Surrogate-model predictions

Cmcm TiSi2(001) on P42/mnm MgF2(110) | surrogate r²SCAN+rVV10 (remark: this method failed a lab check: work of separation) | interface separation energy 0.47 J/m2
NiGe (001) (Pnma) covered by Fe3C (010) (Pnma) | surrogate r²SCAN+rVV10 | interface separation energy 3.34 J/m2
SrPd2 (111) (Fd-3m) covered by MgCu2 (111) (Fd-3m) | surrogate r²SCAN+rVV10 | interface separation energy 2.2 J/m2
FeAl3Si2 (001) (Pbcn) covered by TiO (20-1) (C2/m) | surrogate r²SCAN+rVV10 | interface separation energy 2.21 J/m2
V3Si (110) (Pm-3n) covered by VIr3 (110) (Pm-3m) | surrogate r²SCAN+rVV10 | interface separation energy 7.01 J/m2
TmNiSb (100) (F-43m) covered by MgF2 (110) (P4_2/mnm) | surrogate r²SCAN+rVV10 | interface separation energy 0.9 J/m2
Y2C (0001) (R-3m) covered by Ru (10-10) (P6_3/mmc) | surrogate r²SCAN+rVV10 | interface separation energy 3.83 J/m2
CoSn2 (110) (I4/mcm) covered by Li (100) (Im-3m) | surrogate r²SCAN+rVV10 | interface separation energy 1.91 J/m2